Estimated by a model fitted to DFT

monoclinic ZrO2 [P21/c], Si substituting for O beside Ge substituting for Zr; ML-predicted HSE06; energy released by the reaction Ge_Zr(0) + Si_O(+6) → Ge_Zr–Si_O(+6): 1.46 eV
monoclinic HfO2 [P21/c], nearest-neighbour pair of the N interstitial and an interstitial Co atom; ML-estimated HSE06; binding energy (positive if they attract) (Co_i(+3) + N_i(+2) → Co_i–N_i(+5)): -1.09 eV
3C-SiC, Fe_C–V_C complex [-1]; surrogate r2SCAN; long-range migration barrier: 4.89 eV